A fitted model's guesses for materials that may not exist:

ML-DFT-r2SCAN run on MnNb2Al6In10Ru5 in P4/mmm finished: modulus of rigidity (G) = 65 GPa
ML-r²SCAN+rVV10 run on monolayer h-BN/TiN (100) finished: rigid work of separation = 0.41 J/m²
ML-DFT-r2SCAN run on KBPO4F in Cc finished: effective mass of electrons = 0.56 m_e
ML-r²SCAN+rVV10 with HSE06 band edges run on monolayer MoSe2/In (101) (remark: this method failed a lab check) finished: n-type Schottky barrier = 0.41 eV
ML-DFT-r2SCAN run on crystalline LaW/amorphous Al2O3 (remark: a learned potential made the glass) finished: unrelaxed work of adhesion = 3.11 J/m²
ML-DFT-r2SCAN run on Mg4InGa in C2/m, (131) surface finished: surface energy σ = 0.62 J/m²
ML-DFT-HSE06 run on CdHfTeO6 in P-31c finished: estimated band-gap energy = 3.99 eV
ML-r²SCAN+rVV10 with HSE06 band edges run on cubic HoAs (100)/orthorhombic MgB7 (010) (remark: this method failed a lab check; 4f levels left out) finished: n-type Schottky barrier = 1.17 eV